Estimates for ideal, clean interfaces

Within ML-r2SCAN+rVV10, hexagonal Pd2Si(10-10) deposited on cubic Ir(110) is found to have a work of separation W_sep of 4.16 J/m2. monoclinic NbSb2(20-1) deposited on monoclinic SrGa4O7(100) was studied in ML-r2SCAN+rVV10 (remark: this method failed a lab check: work of separation), where its work of separation W_sep equals 1.12 J/m2. cubic Ta(110) deposited on tetragonal Mo3B2(110) was studied in ML-r2SCAN+rVV10, where its work of separation W_sep equals 5.69 J/m2. cubic ZnS(111)A deposited on rhombohedral RbPrSe2(0001) was studied in ML-r2SCAN+rVV10, where its work of separation W_sep equals 0.23 J/m2. P-3m1 CaCd2As2(0001) on P63/mmc MoSe2(0001) was studied in ML-r2SCAN+rVV10, where its work of separation W_sep equals 0.43 J/m2. Within ML-r2SCAN+rVV10, orthorhombic BaCl2(001) deposited on rhombohedral TlErS2(0001) is found to have a work of separation W_sep of 0.21 J/m2. Within ML-r2SCAN+rVV10, orthorhombic LiC(112) deposited on cubic Cs2PtCl6(110) is found to have a work of separation W_sep of 0.26 J/m2. Within ML-r2SCAN+rVV10, tetragonal Na2HgO2(001) deposited on cubic CsHgF3(100) is found to have a work of separation W_sep of 1.02 J/m2. I4/mcm Hf2Si(101) on Im-3m Na(110) was studied in ML-r2SCAN+rVV10, where its work of separation W_sep equals 1.01 J/m2. Within ML-r2SCAN+rVV10, Fm-3m InTe(111) on Cmcm ScSi(010) is found to have a work of separation W_sep of 1.41 J/m2. Fm-3m PrN(100) on Pna21 ZnSiN2(010) was studied in ML-r2SCAN+rVV10, where its work of separation W_sep equals 2.52 J/m2. cubic NbRuSb(110) deposited on cubic ZnTe(100) was studied in ML-r2SCAN+rVV10, where its work of separation W_sep equals 1.27 J/m2. Within ML-r2SCAN+rVV10, P6/mmm LaGa2(10-12) on F-43m CdSe(100) (remark: this method failed a lab check: work of separation) is found to have a work of separation W_sep of 1.74 J/m2. Within ML-r2SCAN+rVV10, cubic Ir(100) deposited on cubic Bi12SiO20(100) (remark: this method failed a lab check: work of separation) is found to have a work of separation W_sep of 1.87 J/m2. Within ML-r2SCAN+rVV10, P42/mnm MoO2(101) on P-43m Cu3TaS4(110) (remark: this method failed a lab check: work of separation) is found to have a work of separation W_sep of 0.9 J/m2. Within ML-r2SCAN+rVV10, cubic BeTe(110) deposited on tetragonal CdSnP2(100) is found to have a work of separation W_sep of 0.52 J/m2.